We used a machine-learned model to estimate what the named method would give for every value below; these are not calculations or measurements. Some random noise has been added.

Turning to a complex of the Cr interstitial and an O vacancy in bixbyite indium oxide, the ML-HSE06 hybrid DFT pairing energy (positive means attraction) for neutral defects amounts to 1.1 eV.
Our ML-HSE06 hybrid DFT estimate of the binding energy (positive if they attract) (between neutral defects) for interstitial B next to interstitial Zr in hexagonal La2O3 (P-3m1) is 1.2 eV.
Next is Ba on Ga's site next to interstitial Na in zinc-blende GaP (F-43m), where ML-HSE06 hybrid DFT puts the association energy (energy released on pairing) for neutral pair from neutral constituents at 2.84 eV.
ML-HSE06 hybrid DFT puts the binding energy (positive if they attract) (between neutral defects) for interstitial N next to interstitial S in BN (F-43m) at 3.8 eV.
For Ru on Ga's site next to interstitial B in zinc-blende GaSb (F-43m), the association energy for neutral defects (isolated defects minus complex) at the ML-HSE06 hybrid DFT level of theory is about 2.1 eV.
Method: ML-HSE06 hybrid DFT; property: pair binding energy for neutral pair from neutral constituents (> 0 is attractive); structure: Liᵢ-Se_{O} in α-quartz GeO₂; value: -0.20 eV.
Modelling the Ba–Ni complex (BaLa–NiAl) in rhombohedral LAO (R3̄c, no. 167) with ML-HSE06 hybrid DFT, one finds that the pair binding energy (neutral pair from neutral constituents, positive = bound) is about 0.74 eV.
If ML-HSE06 hybrid DFT is used for Sn on B's site next to interstitial Co in BN (F-43m), the resulting complex binding energy (positive = bound) for neutral defects is about 1.04 eV.
For the Hf_i–Y_Zr center in HZO (Pc, #7, an ordered alloy), ML-HSE06 hybrid DFT gives the association energy (energy released on pairing) for neutral defects as 5.0 eV.
Going by ML-HSE06 hybrid DFT, the binding energy (neutral pair from neutral constituents, positive = bound) for Ta_La-Sn_La in hexagonal lanthanum oxide should be 1.6 eV.
At the ML-HSE06 hybrid DFT level, the association energy (> 0 is attractive) for neutral defects for Be_Si-O_C in zinc-blende SiC is 4.26 eV.
The entry for the N_O–Co_i center in alpha-Al2O3 records the ML-HSE06 hybrid DFT binding energy (positive if they attract) (between neutral defects) as about 6.5 eV.
ML-HSE06 hybrid DFT binding energy (neutral pair from neutral constituents, isolated defects minus complex) for the nickel–platinum complex (Ni_i–Pt_Ti) in tetragonal SrTiO3 (I4/mcm): about 2.2 eV.
This section concerns the defect formed when a vacancy on the Mo sublattice captures a single B adatom in ML MoS2, whose neutral-state binding energy in ML-HSE06 hybrid DFT is 4.51 eV.
